Estimated by a model fitted to DFT

FeSi-structured RhSi(001)/Os(0001) interface
functional: ML-r²SCAN+rVV10
remark: this method has passed no lab check, and failed one on pairs that react
ideal work of separation: 4.05 J/m2

orthorhombic Ni2Si(001) on top of orthorhombic Si2N2O(100)
functional: ML-r²SCAN+rVV10
remark: this method failed a lab check: work of separation
ideal work of separation: 2.55 J/m2

trigonal Er2O2Se(0001) on top of SiO2(101) (P41212)
functional: ML-r²SCAN+rVV10
ideal work of separation: 2.32 J/m2

rhombohedral NiS(02-21) on top of hexagonal Zr5Al3C(10-10)
functional: ML-r²SCAN+rVV10
ideal work of separation: 3.25 J/m2